Compound	Symmetry	Theory	Result
hexagonal SrPd5(10-10) on a face-centered cubic Pb(111) substrate	-	ML-r2SCAN+rVV10	CPD 1.53 eV
Bi2La6S3Sn	C2/m	ML-r2SCAN+rVV10	elastic stiffness C12 27 GPa
IrAgIn4	I4/mcm	ML-DFT (r2SCAN)	density of states at the Fermi level 0.477 per eV per atom
IrMg3Y	P21/m	ML-DFT (r2SCAN)	elastic stiffness C66 31.8 GPa
AlCu3Ga2Ni18	P-1	ML-DFT (r2SCAN)	absorption cross section per unit volume of a small sphere in water from 400 to 700 nm 18.0 μm²/μm³
Ba3GaRhO6	R-3c	ML-DFT (r2SCAN)	phonon free energy at 200 K 35.8 meV per atom
AgAlTe2	I-42d	ML-DFT (r2SCAN)	Debye temperature from the mean phonon frequency 272 K
rhombohedral PdCoO2(01-12) on an orthorhombic TiSi(001) substrate	-	ML-r2SCAN+rVV10	CPD 1.05 eV